monolayer PbI2 on Ti(10-11) by ML-r2SCAN+rVV10 with HSE06 band edges (remark: this method failed a lab check) → electron injection barrier 1.14 eV
Cr(110)/1L-GaSe contact by ML-r2SCAN+rVV10 with HSE06 band edges (remark: this method failed a lab check) → electron injection barrier 0.93 eV
monolayer WSe2 on ZrC(100) by ML-r2SCAN+rVV10 with HSE06 band edges (remark: this method failed a lab check) → electron injection barrier 0.49 eV
Pt(110)/1L-arsenene contact by ML-r2SCAN+rVV10 with HSE06 band edges (remark: this method failed a lab check) → electron injection barrier 0.88 eV
Ti(11-20)/1L-MoSSe (Se side down) contact by ML-r2SCAN+rVV10 with HSE06 band edges (remark: this method failed a lab check) → electron injection barrier 0.99 eV
Cu(110)/1L-SnSe contact by ML-r2SCAN+rVV10 with HSE06 band edges (remark: this method failed a lab check) → electron injection barrier 0.56 eV
TaS2/1L-HfSe2 contact by ML-r2SCAN+rVV10 with HSE06 band edges (remark: this method failed a lab check) → electron injection barrier 1.14 eV
NiAl(110)/1L-GaTe contact by ML-r2SCAN+rVV10 with HSE06 band edges (remark: this method failed a lab check) → electron injection barrier 0.57 eV
Pt3Sn(111)/1L-ZrS3 contact by ML-r2SCAN+rVV10 with HSE06 band edges (remark: this method failed a lab check) → electron injection barrier 0.22 eV
NiAl(110)/1L-WSSe (S side down) contact by ML-r2SCAN+rVV10 with HSE06 band edges (remark: this method failed a lab check) → electron injection barrier 0.56 eV
PdBi2/1L-ZrNCl contact by ML-r2SCAN+rVV10 with HSE06 band edges (remark: this method failed a lab check) → electron injection barrier 0.14 eV
PdBi2/1L-PtS2 contact by ML-r2SCAN+rVV10 with HSE06 band edges (remark: this method failed a lab check) → electron injection barrier 0.61 eV
graphite/1L-SnO contact by ML-r2SCAN+rVV10 with HSE06 band edges (remark: this method failed a lab check) → electron injection barrier 2.38 eV
monolayer HfSe2 on IrO2(110) by ML-r2SCAN+rVV10 with HSE06 band edges (remark: this method failed a lab check) → electron injection barrier 0.87 eV
monolayer Bi2Te3 on Td-WTe2 by ML-r2SCAN+rVV10 with HSE06 band edges (remark: this method failed a lab check) → electron injection barrier -0.25 eV
Pt(111)/1L-MoSi2N4 contact by ML-r2SCAN+rVV10 with HSE06 band edges (remark: this method failed a lab check) → electron injection barrier 1.39 eV
monolayer Bi2Se3 on Rh(110) by ML-r2SCAN+rVV10 with HSE06 band edges (remark: this method failed a lab check) → electron injection barrier -0.49 eV
Ru(10-10)/1L-Bi2Se3 contact by ML-r2SCAN+rVV10 with HSE06 band edges (remark: this method failed a lab check) → electron injection barrier -0.45 eV
monolayer PtSe2 on Zn(0001) by ML-r2SCAN+rVV10 with HSE06 band edges (remark: this method failed a lab check) → electron injection barrier 0.61 eV
monolayer ZrSe3 on AuIn2(111) by ML-r2SCAN+rVV10 with HSE06 band edges (remark: this method failed a lab check) → electron injection barrier 0.35 eV
Pb(100)/1L-SnSe2 contact by ML-r2SCAN+rVV10 with HSE06 band edges (remark: this method failed a lab check) → electron injection barrier 0.06 eV
PdBi2/1L-SnS contact by ML-r2SCAN+rVV10 with HSE06 band edges (remark: this method failed a lab check) → electron injection barrier 0.79 eV
Os(0001)/1L-GeS contact by ML-r2SCAN+rVV10 with HSE06 band edges (remark: this method failed a lab check) → electron injection barrier 0.92 eV
TaN(110)/1L-BiOCl contact by ML-r2SCAN+rVV10 with HSE06 band edges (remark: this method failed a lab check) → electron injection barrier -0.07 eV
monolayer GeS on CoSi2(111) by ML-r2SCAN+rVV10 with HSE06 band edges (remark: this method failed a lab check) → electron injection barrier 1.29 eV
monolayer GaTe on TiTe2 by ML-r2SCAN+rVV10 with HSE06 band edges (remark: this method failed a lab check) → electron injection barrier 1.33 eV
ZrC(100)/1L-WSSe (Se side down) contact by ML-r2SCAN+rVV10 with HSE06 band edges (remark: this method failed a lab check) → electron injection barrier 0.66 eV
Ti(0001)/1L-SnO contact by ML-r2SCAN+rVV10 with HSE06 band edges (remark: this method failed a lab check) → electron injection barrier 1.63 eV
monolayer ZrS3 on NbN(100) by ML-r2SCAN+rVV10 with HSE06 band edges (remark: this method failed a lab check) → electron injection barrier 0.16 eV
graphite/1L-MoSSe (Se side down) contact by ML-r2SCAN+rVV10 with HSE06 band edges (remark: this method failed a lab check) → electron injection barrier 0.88 eV
Nb(110)/1L-MoSe2 contact by ML-r2SCAN+rVV10 with HSE06 band edges (remark: this method failed a lab check) → electron injection barrier 0.76 eV
Al(111)/1L-PdSe2 contact by ML-r2SCAN+rVV10 with HSE06 band edges (remark: this method failed a lab check) → electron injection barrier 0.93 eV